Estimates, from a fitted model

# ML-estimated shear modulus [GPa]; ML-estimated enthalpy of formation from the elements [eV/atom]; ML-estimated Debye temperature [K]
Ti0.92Ga0.08: 47.9 -0.12 399
SrH4SO6: 15.2 -1.75 344
La₆Fe₂₃: 36.9 0.01 271
TaNbBi2O8: 54 -2.27 324
Dy₃AlO₆: 74 -3.82 445
SiC₁.₀₁₇Ho₀.₀₁₃₈Gd₀.₀₀₁₂: 171 -0.33 1029
SrKF3: 22.8 -3.69 336
Cu₀.₈Ni₀.₂: 55 0.00 361
AgBiAsF₉: 12.7 -2.10 208
Sr₃LiOs₂O₉: 45.9 -2.22 356
SiCu₂O₄: 54 -1.79 479
La₂SiNi₉: 59 -0.38 362
HoPt3Se4: 30.5 -0.82 205
MgV3Cr2SbO14: 48.3 -2.32 483
Tb₀.₈Nd₀.₂: 19.9 -0.06 161
Mg₀.₁₇₅Cd₀.₅₂₅Al₀.₁₅Li₀.₁₅B₂: 105 -0.13 696